Crystal & Symmetry & System & Theory & Result \\
\hline
Cu$_3$Ca$_4$Si (010) surface & Pmm2 & - & ML-r2SCAN & CH$_3$ adsorption energy using the regularized-restored SCAN (r²SCAN) functional 0.04 eV \\
PdYGe$_2$ (010) surface & Cmcm & - & ML-RPBE & S adsorption energy (RPBE) -1.34 eV \\
AlGa$_{26}$NbTi$_8$BaS$_5$ (001) surface & I4mm & - & an ML model of the study of adsorption in HSE06 (starting from r2SCAN's structures) & DFT-HSE06 adsorption energy of atomic hydrogen 0.06 eV \\
Ir2ZrIn & I4/mmm & (112) surface & ML-r2SCAN & E$_{ads}$(O) from r2SCAN -0.65 eV \\